Estimates for ideal, clean interfaces

Ir (110)/PbTe (100) was studied in surrogate r2SCAN+rVV10 (remark: this method failed a lab check: work of separation), where its work of separation equals 2.41 J/m2.
Within surrogate r2SCAN+rVV10, Co2Si (001)/Nb2C (100) is found to have a work of separation of 4.65 J/m2.
SrCaSi (001)/Rb2S (111) was studied in surrogate r2SCAN+rVV10, where its work of separation equals 0.44 J/m2.
Ba3As2O8 (01-12)/RuSb2 (010) was studied in surrogate r2SCAN+rVV10, where its work of separation equals 0.52 J/m2.
Within surrogate r2SCAN+rVV10, Na (111)/Co2FeAl (111) is found to have a work of separation of 1.58 J/m2.
Within surrogate r2SCAN+rVV10, Sr3V2O8 (0001)/B6O (0001) is found to have a work of separation of 1.78 J/m2.
Within surrogate r2SCAN+rVV10, Fm-3m NbN(100) on I41md TaP(101) is found to have a work of separation of 2.56 J/m2.
Within surrogate r2SCAN+rVV10, the Li2SiO3 (100)/Ce (001) interface (remark: this method failed a lab check: a work of adhesion's change between two substrates) is found to have a work of separation of 0.85 J/m2.
Within surrogate r2SCAN+rVV10, MgI2 (0001)/SrCuAs (11-20) is found to have a work of separation of 0.29 J/m2.
Within surrogate r2SCAN+rVV10, LaAsTe (001)/Ge (110) is found to have a work of separation of 1.02 J/m2.
Within surrogate r2SCAN+rVV10, I4/mmm Sm2O2Te(103) on F-43m LiAlSi(110) is found to have a work of separation of 1.05 J/m2.
SrHfO3 (010)/BaO (100) was studied in surrogate r2SCAN+rVV10, where its work of separation equals 2.7 J/m2.
Nb3Au (100)/TiTc (111) was studied in surrogate r2SCAN+rVV10, where its work of separation equals 5.21 J/m2.
Co2B (110)/Pd2Si (10-10) was studied in surrogate r2SCAN+rVV10, where its work of separation equals 4.2 J/m2.
Within surrogate r2SCAN+rVV10, HfRu (100)/LaBO3 (101) (remark: this method failed a lab check: work of separation) is found to have a work of separation of 1.37 J/m2.
Within surrogate r2SCAN+rVV10, Pm-3m SrMg(111) on Pm-3m FeNi3(111) is found to have a work of separation of 2.56 J/m2.